Estimated by a model fitted to DFT

| Formula | Theory | Remark | Work of separation [J/m²] |
|---|---|---|---|
| cubic TiIr₃(100)/rhombohedral KLuS₂(101̄1) junction | surrogate r²SCAN+rVV10 | this method failed a lab check: work of separation | 1.4 |
| L12 NbIr₃(110)/tetragonal CuAlS₂(101) junction | surrogate r²SCAN+rVV10 | this method failed a lab check: work of separation | 2.3 |
| Fm-3m Ir(100) on P4/mmm CuAu(101) | surrogate r²SCAN+rVV10 | - | 3.9 |
| hexagonal Hf₅Ge₃(0001)/rhombohedral RbHoS₂(0001) junction | surrogate r²SCAN+rVV10 | this method failed a lab check: work of separation | 0.8 |
| P-3m1 Ti2O(0001) on P63mc MoN(10-11) | surrogate r²SCAN+rVV10 | - | 5.4 |
| P4/nmm ThOSe(001) on Fdd2 PdF4(100) | surrogate r²SCAN+rVV10 | - | 1.5 |
| tetragonal CuGaSe₂(101)/cubic AlSb(110) junction | surrogate r²SCAN+rVV10 | - | 0.7 |
| bcc Cs(110)/monoclinic TiO(201̄) junction | surrogate r²SCAN+rVV10 | - | 0.6 |
| Al₂O₃(100) (β-gallia structure) with a Be(0001) overlayer | surrogate r²SCAN+rVV10 | this method failed a lab check: a work of adhesion's change between two substrates | 0.4 |
| cubic KNiF₃(100)/monoclinic Al₂O₃(100) junction | surrogate r²SCAN+rVV10 | - | 1.6 |
| hexagonal MoC(101̄0)/bcc Na(110) junction | surrogate r²SCAN+rVV10 | - | 1.8 |
| P4/mmm MnPt(001) on Pnnm NiSb2(101) | surrogate r²SCAN+rVV10 | - | 2.5 |